Estimated by a model fitted to DFT

Within ML-HSE06, interstitial K next to interstitial Mn in wurtzite GaN (remark: shallow levels aren't counted) is found to have a +2/+1 ionization level above the VBM of 1.9 eV. Within ML-HSE06, the Pd_C substitutional defect directly beside substitutional Pd on the Si site in 3C-SiC (remark: shallow levels aren't counted) is found to have a position of the 0/-1 level above the VBM of 1.67 eV. Within estimated HSE06, a complex of Ni at an interstitial site and the K_i defect at nearest-neighbour separation in polar orthorhombic HfO2 (remark: shallow levels aren't counted) is found to have a (+4/+3) level measured from the valence band maximum of 0.88 eV. As on O's site next to Ge on Al's site in α-Al2O3 was studied in ML-HSE06 (remark: shallow levels aren't counted), where its +4/+3 ionization level above the VBM equals 1.01 eV. Within ML-estimated HSE06, Ba on Al's site next to interstitial H in wurtzite AlN (P63mc) (remark: shallow levels aren't counted) is found to have a position of the +2/+1 level above the VBM of 0.51 eV. Within surrogate HSE06, a complex of Fe on the Zr site and Nb on the Zr site in monoclinic ZrO2 (remark: shallow levels aren't counted) is found to have a position of the -2/-3 level above the VBM of 4.83 eV.